Estimates for ideal, clean interfaces

ML-predicted r2SCAN+rVV10 gives cubic GaN(110) grown on Si2N2O(010) an ideal work of separation of 1.74 J m-2.

ML-predicted r2SCAN+rVV10 gives rock salt-structured NaF(110) with a Rh(111) overlayer (remark: this method failed a lab check: a work of adhesion's change between two substrates) an ideal work of separation of 0.61 J m-2.

ML-predicted r2SCAN+rVV10 gives DyH2(111) grown on AlSb(110) (remark: this method failed a lab check: work of separation) an ideal work of separation of 1.14 J m-2.

ML-predicted r2SCAN+rVV10 predicts that Co2FeAl(110) grown on K2Te(110) (remark: this method failed a lab check: work of separation) has an ideal work of separation of 0.91 J m-2.